Approximate values: calculated results with some random noise added.

Checked the approximate HSE metastable (+1/0) thermodynamic transition level above the valence band edge for a defect pair of a Ba substitutional on Hf and interstitial Li in monoclinic HfO2 (P21/c, #14) (remark: the host may rearrange around Ba_Hf–Li_i(+1)) and got about 1.58 eV.
For the metastable (-2/-3) thermodynamic transition level above the valence band edge for a defect pair of a N substitutional on O and a Ta substitutional on Hf in ferroelectric orthorhombic HfO2 (remark: some electrons of N_O–Ta_Hf(-3) may be the host's own), the approximate HSE value is about 5.2 eV.
Method: approximate HSE; property: metastable (0/-1) thermodynamic transition level above the valence band edge; structure: a defect pair of an Ag substitutional on Cd and a Te monovacancy in CdTe; value: about 0.9 eV.
At the approximate HSE level, the metastable (-1/-2) thermodynamic transition level above the valence band edge for a defect pair of an O substitutional on F and an O substitutional on F in cubic CaF2 is 4.8 eV.
As for a defect pair of an Al substitutional on Zr and an Y substitutional on Zr in baddeleyite (ZrO2) (remark: the host may rearrange around Al_Zr–Y_Zr(0)), the metastable (0/-1) thermodynamic transition level above the valence band edge with approximate r²SCAN comes out at 1.0 eV.
Result for a defect pair of a C substitutional on Al and a Zr substitutional on Al in alpha-Al2O3 (R-3c, #167) (remark: C_Al–Zr_Al(0) has rearranged away from the named sites), approximate r²SCAN level, metastable (0/-1) thermodynamic transition level above the valence band edge: about 5.76 eV.
The value we adopt for the approximate HSE metastable (-2/-3) thermodynamic transition level above the valence band edge of a defect pair of a Zr substitutional on Hf and a Hf monovacancy in ferroelectric orthorhombic HfO2 (remark: Zr_Hf–v_Hf can rearrange into a lower defect) is 2.0 eV.
As for a defect pair of a Si substitutional on Ga and interstitial O in β-Ga2O3 (C2/m, #12), the metastable (0/-1) thermodynamic transition level above the valence band edge with approximate HSE comes out at 2.2 eV.
Approximate HSE metastable (+1/0) thermodynamic transition level above the valence band edge for a defect pair of a Ge substitutional on La and interstitial O in hexagonal La2O3: about 2.09 eV.
Modelling a defect pair of a Hf substitutional on La and interstitial O in hexagonal La2O3 (P-3m1, #164) (remark: the host may rearrange around Hf_La–O_i(-3)) with approximate HSE, one finds that the metastable (-2/-3) thermodynamic transition level above the valence band edge is about 5.1 eV.
Evaluating the metastable (+3/+2) thermodynamic transition level above the valence band edge for a defect pair of an O monovacancy and interstitial H in MgO with approximate HSE gives about 2.21 eV.
Approximate HSE metastable (-2/-3) thermodynamic transition level above the valence band edge for a defect pair of a C substitutional on P and an In monovacancy in InP (remark: C_P–v_In can rearrange into a lower defect): about 1.0 eV.
